# A fitted model's guesses for known or invented materials (not calculations)

Crystal, Space group, Case, Method, Remark, Result
C4H11AuBIN2, P-1, -, ML-r²SCAN+rVV10, -, predicted band gap 3.1 eV
MgSe4Zn3, I-42m, lithium-for-magnesium substitution (Li_Mg), ML-r²SCAN with HSE06 band edges, further charges may be stable, acceptor ionization energy (0/-1) 0.3 eV